Ag(111)/Si-terminated La$_2$SiO$_5$(010) stack | ML-r²SCAN+rVV10 with HSE06 band edges | electron barrier: 2.4 eV
gold(III) sulfide (Cc), S$_{\mathrm{Au}}$ center, Δμ at the growth limit of lowest defect ΔH$_f$ | ML-r²SCAN with HSE06 band edges (remark: further charges may be stable) | formation energy with Fermi level in mid gap: 1.0 eV
Pd(001)/TaN-terminated Ta$_2$N(11$\bar{2}$1) stack | ML-r²SCAN+rVV10 (remark: this method failed a lab check) | work of separation: 4.6 J/m²
IrNiTe$_4$ (Cm) | ML-r²SCAN+rVV10 | predicted band gap: 0.0 eV